ML-HSE06 gives CaYFeWO6 [P1] an electronic dipole polarizability of 16 Å³ per formula unit.
ML-r2SCAN+rVV10 gives C10H7Br5O2 [Cc] a VB1–VB2 splitting of 0.00 eV.
ML-r2SCAN gives MgHf4Zn [P4/mmm] a free-carrier plasma energy without interband screening of 3.5 eV.
ML-r2SCAN with HSE06's shift gives amorphous Al0.46Si0.37Zr0.17O1.77 (remark: a learned potential made the glass; this method failed a lab check) an index of refraction at 633 nm of 1.69.
ML-r2SCAN gives Dy2Al4Zn10Ga11Co3 [P1] an elastic stiffness constant C13 of 57 GPa.
ML-HSE06 gives Ca2(O2)Br3 [C2/m] an electronic zero-frequency reflectivity R(0) of 0.07.
ML-r2SCAN gives LuFeMg [Amm2] a DOS at EF of 0.7 per eV per atom.
ML-r2SCAN predicts that RuPd2Cu3 [P4/mmm] has an RMS Fermi velocity of 4.7 ×10⁵ m/s.
ML-r2SCAN+U gives MgTaSbO6 [C2/c] an elastic stiffness constant C11 of 290 GPa.
ML-r2SCAN predicts that Na2RuF6 [P42/mnm] (at 300 K) has a lattice thermal diffusivity of 0.8 mm²/s.
ML-r2SCAN predicts that Na4PaO5 [I4] has an electronic density of states at the Fermi level N(EF) of 0.57 per eV per atom.
ML-r2SCAN+SOC predicts that Ca6As2PN [P21/c] has a r2SCAN+SOC band gap of 1.5 eV.
ML-r2SCAN+rVV10 predicts that Ag3TaTe4 [P-43m] (at 300 K) has a percentage contribution of four-phonon processes to the scattering of heat-carrying phonons of 27.
ML-r2SCAN+rVV10 and r2SCAN gives ZrDyS6 [Pm] an IR intensity of the most intense mode of 530 km/mol.
ML-r2SCAN gives Ge2P2IrAu [Pmmm] a calculated density of 10 g/cm³.
ML-r2SCAN+rVV10 shifted to the HSE06 gap predicts that CsK2Hg10Cl24 [P63cm] has a birefringence in the long-wavelength limit of 0.17.
ML-r2SCAN+U shifted to the HSE06 gap predicts that Ba2CrO4 [C2] has an optical absorption edge at 1 μm⁻¹ (direct transitions only) of 3.2 eV.
ML-r2SCAN predicts that Ti2Zn8Al [P4/mmm] has an αs (opaque sample) of 44 %.
ML-r2SCAN+rVV10 with HSE06 band edges gives Fm-3m Li2S(110) on P-3m1 TiS2(0001) a conduction band offset Ec(Li2S) − Ec(TiS2) of 3.4 eV.
ML-r2SCAN predicts that AlIn14Cu7Si2Ag48 [C2/m] has a calculated density of 9 g/cm³.
ML-DD-r2SCANH with spin-orbit coupling predicts that YSbSn2As8S6 [P3] has a minimum direct energy gap less the fundamental gap with the dielectric-dependent hybrid DD-r²SCANH of 0.24 eV.
ML-r2SCAN gives Ti6OS [R-3] an ε1 at 633 nm of 3.
ML-r2SCAN+rVV10 gives CuSb2Te4RhSeS [Pnma] (at 300 K) a phonon thermal conductivity for a grain size of 100 nm of 1.1 W/m-K.